Machine-learning estimates, not calculations

{"formula": "CoAl2O4(100)/ZnSiAs2(100) interface", "xc": "ML-estimated r²SCAN+rVV10", "work of interfacial separation [J m⁻²]": 1.4}
{"formula": "NbPd3(101)/ScSi(111) interface", "xc": "ML-estimated r²SCAN+rVV10", "work of interfacial separation [J m⁻²]": 3.21}
{"formula": "Co2B(211)/cubic SrZrO3(100) interface", "xc": "ML-estimated r²SCAN+rVV10", "remark": "this method failed a lab check: work of separation", "work of interfacial separation [J m⁻²]": 1.3}
{"formula": "Pt(100)/Mo5Ge3(110) interface", "xc": "ML-estimated r²SCAN+rVV10", "work of interfacial separation [J m⁻²]": 4.81}
{"formula": "Pm-3m TaIr3(110) on P63/mmc Ti2GaC(0001)", "xc": "ML-estimated r²SCAN+rVV10", "work of interfacial separation [J m⁻²]": 6.13}
{"formula": "GaGeTe(0001)/Cs2GeF6(111) interface", "xc": "ML-estimated r²SCAN+rVV10", "work of interfacial separation [J m⁻²]": 0.15}
{"formula": "LaRu2(110)/Bi2In4S9(100) interface", "xc": "ML-estimated r²SCAN+rVV10", "remark": "this method failed a lab check: work of separation", "work of interfacial separation [J m⁻²]": 1.65}
{"formula": "β-Co(100)/Pd13Te3(100) interface", "xc": "ML-estimated r²SCAN+rVV10", "work of interfacial separation [J m⁻²]": 3.28}
{"formula": "V3Sb(110)/Lu2Ti2O7(110) interface", "xc": "ML-estimated r²SCAN+rVV10", "remark": "this method failed a lab check: work of separation", "work of interfacial separation [J m⁻²]": 2.39}
{"formula": "NiTe2(0001)/ZrNi3(0001) interface", "xc": "ML-estimated r²SCAN+rVV10", "work of interfacial separation [J m⁻²]": 2.16}
{"formula": "R-3m HgIn(01-12) on Pm-3n Mo3Si(100)", "xc": "ML-estimated r²SCAN+rVV10", "work of interfacial separation [J m⁻²]": 2.44}
{"formula": "GaAs(110)/YSF(10-10) interface", "xc": "ML-estimated r²SCAN+rVV10", "work of interfacial separation [J m⁻²]": 0.73}
{"formula": "cubic TaN(100)/GdSb(100) interface", "xc": "ML-estimated r²SCAN+rVV10", "work of interfacial separation [J m⁻²]": 1.96}
{"formula": "Hf5Si3(0001)/Au(111) interface", "xc": "ML-estimated r²SCAN+rVV10", "work of interfacial separation [J m⁻²]": 3.82}
{"formula": "CaTi2O4(010)/NaScO2(10-14) interface", "xc": "ML-estimated r²SCAN+rVV10", "remark": "this method failed a lab check: work of separation", "work of interfacial separation [J m⁻²]": 1.4}
{"formula": "P6/mmm TaB2(10-12) on F-43m NiMnSb(110)", "xc": "ML-estimated r²SCAN+rVV10", "work of interfacial separation [J m⁻²]": 3.02}
{"formula": "Pa(110)/Be2C(111) interface", "xc": "ML-estimated r²SCAN+rVV10", "remark": "this method failed a lab check: work of separation", "work of interfacial separation [J m⁻²]": 2.5}
{"formula": "Sr2PdO3(001)/ThO2(110) interface", "xc": "ML-estimated r²SCAN+rVV10", "work of interfacial separation [J m⁻²]": 1.47}
{"formula": "SiTe2(10-10)/CuAu3(110) interface", "xc": "ML-estimated r²SCAN+rVV10", "work of interfacial separation [J m⁻²]": 1.24}
{"formula": "SrO(100)/Mg4Nb2O9(0001) interface", "xc": "ML-estimated r²SCAN+rVV10", "work of interfacial separation [J m⁻²]": 1.3}
{"formula": "P4/mmm TaRu(101) on P-3m1 Co2AlSi2(01-11)", "xc": "ML-estimated r²SCAN+rVV10", "work of interfacial separation [J m⁻²]": 3.83}
{"formula": "P4/mmm CuAu(110) on Fd-3m C(110)", "xc": "ML-estimated r²SCAN+rVV10", "remark": "this method failed a lab check: work of separation", "work of interfacial separation [J m⁻²]": 2.73}
{"formula": "TaN(11-20) (P-62m)/Sb2Te(0001) interface", "xc": "ML-estimated r²SCAN+rVV10", "work of interfacial separation [J m⁻²]": 0.43}
{"formula": "YH2(110)/Nb3Pt(110) interface", "xc": "ML-estimated r²SCAN+rVV10", "work of interfacial separation [J m⁻²]": 2.72}